Properties predicted by machine learning for materials that may not exist (not simulated directly).

[ML-r2SCAN+rVV10] Pt3Sn(111) on C49-type TiSi2(001): film–substrate separation = 1.86 Å
[ML-r2SCAN+rVV10] Ag(001) on PbWO4(001): film–substrate separation = 2.27 Å
[ML-r2SCAN+rVV10] AgMg(110) on Y2SiO5(001) (X2 oxyorthosilicate structure): film–substrate separation = 2.15 Å
[ML-r2SCAN+rVV10] Al(111) on YSi(010): film–substrate separation = 2.51 Å
[ML-r2SCAN+rVV10] Ni(111) on Ta2Si(112): film–substrate separation = 1.73 Å
[ML-r2SCAN+rVV10] In(101) on N-terminated Ti3AlN(111): film–substrate separation = 1.76 Å
[ML-r2SCAN+rVV10] Cu3Au(111) on Pd2Si(11−21) (Fe2P structure): film–substrate separation = 1.88 Å
[ML-r2SCAN+rVV10] Mo(110) on HfSi(111) (FeB structure): film–substrate separation = 1.61 Å
[ML-r2SCAN+rVV10] Fe(110) on TaSi2(0001): film–substrate separation = 2.05 Å
[ML-r2SCAN+rVV10] Al3Sc(111) on Pt2Si(101) (ThH2 structure): film–substrate separation = 2.02 Å
[ML-r2SCAN+rVV10] Ni(001) on C49-type TiSi2(111): film–substrate separation = 1.35 Å
[ML-r2SCAN+rVV10] Pd(111) on Ta-terminated tungsten carbide-type TaN(10−12): film–substrate separation = 1.84 Å